crystal & space group & theory & predicted absorption onset relative to the band gap [eV] \\
\hline
triclinic Tl$_2$Se$_2$O$_5$ & P1 & ML-r2SCAN shifted to the HSE06 gap & 0.140 \\
Hg2BiSbO6 & C2/m & ML-r2SCAN shifted to the HSE06 gap & 0.726 \\
rhombohedral BiLiS$_2$ & R$\bar{3}$m & ML-r2SCAN+rVV10 shifted to the HSE06 gap & 0.480 \\
monoclinic Cu(H$_2$S)(SH) & C2/m & ML-r2SCAN+rVV10 shifted to the HSE06 gap & 0.145 \\
monoclinic LiCaNbP$_3$S$_{12}$ & C2 & ML-r2SCAN shifted to the HSE06 gap & 0.063 \\
trigonal KZnAlCl$_6$ & P312 & ML-r2SCAN+rVV10 shifted to the HSE06 gap & 0.205 \\
monoclinic Na$_3$KGe$_2$S$_6$ & C2/m & ML-r2SCAN+U shifted to the HSE06 gap & 0.274 \\
monoclinic TlFe$_2$F$_6$ & C2 & ML-r2SCAN+U+rVV10 shifted to the HSE06 gap & 0.174 \\